Properties predicted by machine learning for possibly hypothetical materials.

At the ML-r²SCAN level, RhPtAl (Pnma) shows a volume-specific absorption cross-section σ_abs/V of a small sphere in H₂O (400–700 nm) of 14.5 μm²/μm³.